Neural-network predictions for known or invented materials.

Calculations on the Pd (111)–ML Bi2Te3 interface with ML-r2SCAN+rVV10 yield a unrelaxed work of separation of 1.86 J/m².

With ML-r2SCAN+rVV10, we obtain for the Ti (0001)–ML phosphorene interface a unrelaxed work of separation of 5.78 J/m².

Calculations on the PdTe2–ML Bi2Te3 interface with ML-r2SCAN+rVV10 yield a unrelaxed work of separation of 0.30 J/m².

Calculations on the NbC (100)–ML SnS2 interface with ML-r2SCAN+rVV10 yield a unrelaxed work of separation of 1.09 J/m².

Calculations on the CoSi2 (111)–ML GaSe interface with ML-r2SCAN+rVV10 yield a unrelaxed work of separation of 0.32 J/m².

Calculations on the ZrN (100)–ML antimonene interface with ML-r2SCAN+rVV10 yield a unrelaxed work of separation of 1.41 J/m².

Calculations on monolayer BiOI on Mg(0001) with ML-r2SCAN+rVV10 yield a unrelaxed work of separation of 0.25 J/m².

With ML-r2SCAN+rVV10, we obtain for the As (0001)–ML HfS2 interface a unrelaxed work of separation of 0.28 J/m².

With ML-r2SCAN+rVV10, we obtain for the As (0001)–ML GeSe interface a unrelaxed work of separation of 0.36 J/m².

With ML-r2SCAN+rVV10, we obtain for the W (110)–ML Sb2Te3 interface a unrelaxed work of separation of 3.14 J/m².

With ML-r2SCAN+rVV10, we obtain for the Zn (0001)–ML GaS interface a unrelaxed work of separation of 0.32 J/m².

With ML-r2SCAN+rVV10, we obtain for the HfSiS–ML PtSe2 interface a unrelaxed work of separation of 0.30 J/m².

With ML-r2SCAN+rVV10, we obtain for the Co (10-10)–ML ZrSe2 interface a unrelaxed work of separation of 1.30 J/m².

With ML-r2SCAN+rVV10, we obtain for monolayer WSe2 on NbC(100) a unrelaxed work of separation of 0.57 J/m².

With ML-r2SCAN+rVV10, we obtain for the Co (0001)–ML SnSe interface a unrelaxed work of separation of 2.30 J/m².

With ML-r2SCAN+rVV10, we obtain for monolayer SnS on TiTe2 a unrelaxed work of separation of 0.33 J/m².